- RbNiVO4(11-20) surface (R-3, #148): an ML model of the study of adsorption in HSE06 (starting from r2SCAN's structures) adsorption energy of N by HSE06 2.5 eV
- melt-quenched amorphous Te29S71: ML-r2SCAN+D3 (remark: a learned potential made the glass) estimated gap without tail states 1.4 eV
- amorphous Hf62Al29Ti9 oxide: ML-r2SCAN+rVV10 (remark: a learned potential made the glass) formation energy -3.6 eV/atom
- Mn4Cu2Au2N (I4/mmm, #139): ML-r2SCAN meta-GGA phonon-limited resistivity at 300 K 28 μΩ cm
- Rb16Hg7TiF32 (P4/mmm, #123): ML-r2SCAN meta-GGA shear modulus 12 GPa
- LaYC2 (Pmn2_1, #31): ML-r2SCAN meta-GGA formation energy -0.3 eV/atom
- C12H18S6 (R-3, #148): ML-r2SCAN+rVV10 mean electron effective mass 3 m_e
- film of Ru(0001) on Ga-terminated Ti2GaC(0001) (211 MAX type): ML-r2SCAN+rVV10 (remark: this method failed a lab check) work of separation 4.4 J/m²